# ML estimates for real and hypothetical materials (not first-principles results)

| formula | symmetry | method | average electron effective mass [m₀] |
|---|---|---|---|
| Ca2FeGeO4 | Pmn21 | ML-r2SCAN+U | 0.8 |
| Hf3Sc12Te3O34 | I-42m | ML-DFT-r2SCAN | 2.0 |
| Sc6W2O15 | C2/c | ML-r2SCAN, without spin-orbit coupling, over all directions | 4 |
| SnSi₂₃O₄₈ | C2, No. 5 | ML-DFT-r2SCAN | 0.7 |
| KAuCl₂ | R-3m, No. 166 | ML-r2SCAN+rVV10 | 0.7 |
| Cu2CoAl2O6 | P21/c | ML-r2SCAN+U | 7 |
| CsSbB₂O₆ | I-42m, No. 121 | ML-DFT-r2SCAN | 0.6 |
| Rb2LiSbS4 | I-42m | ML-r2SCAN+rVV10 | 0.8 |
| AgPN₂ | I-42d, No. 122 | ML-DFT-r2SCAN | 0.5 |
| BaCu(TeO₃)₂ | Pmn2₁, No. 31 | ML-DFT-r2SCAN | 6 |
| Zn₃MnBr₈ | R-3m, No. 166 | ML-r2SCAN+U+rVV10 | 0.4 |
| Cs4BrCl3 | Pm-3m | ML-r2SCAN+rVV10 | 0.4 |
| ordered Hf₀.₅Zr₀.₅Ru₂Si | P4/mmm, No. 123 | ML-DFT-r2SCAN | 0.8 |
| Na₄GaSbO₆ | C2, No. 5 | ML-DFT-r2SCAN | 0.4 |
| Bi₁₇W₃O₃₃ | P1, No. 1 | ML-r2SCAN+U | 2.5 |
| Cs6H4S | Cmcm | ML-r2SCAN+rVV10 | 0.8 |